* CsNi(CN)2Br in I4/mmm, (112)-oriented surface: ML-r2SCAN valence band maximum below the vacuum level 5.53 eV
* Ba4SiSb4 in Ibca: ML-r²SCAN+rVV10 (remark: without LO-TO splitting) maximum zone-center phonon frequency (no LO-TO splitting) 300 1/cm
* Zr2ScN2 in R-3m, (01-15)-oriented surface: an ML model of the study of adsorption in HSE06 (starting from r²SCAN's structures) ΔE_ads(NH3) at the HSE06 level -1.37 eV
* amorphous Zr84N16 at 2.689 g/cm³: ML-r²SCAN+rVV10 (remark: a learned potential made the glass) modulus of elasticity 115 GPa
* Gd2InCu2WO8 in P-1, neutral Cu vacancy, Cu-rich: ML-r2SCAN defect formation enthalpy ΔHf 0.04 eV
* ScAlGe2 in I4/mmm: ML-r2SCAN bulk modulus B0 85 GPa
* Ti2InC in P63/mmc, (10-11) surface: ML-r2SCAN E_vac − EF 3.89 eV
* amorphous W23Si20Ca13Te44: ML-r2SCAN (remark: a learned potential made the glass) static dielectric constant 16.5
* CaAlF5 in C2/c, Si incorporated on the Al sublattice (SiAl): ML-r²SCAN with HSE06 band edges (remark: further charges may be stable) charge-state transition level (+1/0) referenced to the VBM 7.63 eV
* P21/c HfO2(111) on Pbcn CaNb2O6(100): ML-r²SCAN+rVV10 with HSE06 band edges valence band step from CaNb2O6 to HfO2 -1.14 eV
* rock salt-structured HfC(001)/AgMg(110) interface: ML-r²SCAN+rVV10 (remark: this method failed a lab check) ideal work of separation 1.70 J/m²
* amorphous La0.8Si0.2O1.6 on InGaAs2: ML-r²SCAN with hybrid band edges (remark: a learned potential made the glass; this method failed a lab check) conduction band step from InGaAs2 to La0.8Si0.2O1.6 3.12 eV
* CsKSb2As2Br7Cl7 in Pnma, O on Cl's site: ML-r²SCAN with HSE06 band edges (remark: further charges may be stable) charge-state transition level (+1/0) referenced to the VBM 0.70 eV
* InxGa1−xAs (x = 0.6875)/InAs1−xPx (x = 0.5625) heterostructure, pseudomorphic on AlP0.375Sb0.625(001): ML-HSE06+SOC (remark: this method failed a lab check) valence band step from InAs0.4375P0.5625 to In0.6875Ga0.3125As 0.21 eV
* Ta5Ga2Au3O20 in Cm: ML-r2SCAN effective mass of a hole (m*h) 4.0 m_0
* TaSb6Au6NCl6 in R3m: ML-HSE06 predicted energy band gap 0.95 eV
* Gd2Lu2Si6Ni5 in P-4m2, Si and Ni on each other's sites, charge: 0: ML-r2SCAN ΔE for site exchange of a nearby atom pair 0.98 eV
* Ti2TaO2N3 in Cmcm: ML-HSE06 high-frequency dielectric constant 7.59
* Y4Co3Ga16 in P4/mmm: ML-r2SCAN formation energy per atom -0.52 eV/atom
* TaNi3Sb2 in C2/m, (10-1)-oriented surface: ML-r2SCAN E_ads(S) from r2SCAN -1.47 eV
* rhombohedral Y2C(10-14) on fcc Cu(100), coincidence cell 2: ML-r²SCAN+rVV10 (remark: this method failed a lab check) ideal work of separation 2.40 J/m²
* ZrNCl monolayer in contact with Zn(0001): ML-r²SCAN+rVV10 with HSE06 band edges (remark: this method failed a lab check) Ec − EF at the interface 0.20 eV
* interface between crystalline Rh3Ti and a-Al2O3: ML-r2SCAN (remark: a learned potential made the glass; this method failed a lab check) Φm,eff 4.68 eV
* Na4CuIn5Se10 in C2: ML-r²SCAN+rVV10 predicted energy band gap 1.00 eV